Machine-learning estimates for possibly hypothetical materials:

At the ML-r²SCAN level, HfNbN$_{3}$ (Pnma) shows an estimated band gap of 0.06 eV.
According to ML-r2SCAN+rVV10, Ag$_{2}$VSb (I4/mcm) has an estimated band gap of 0.00 eV.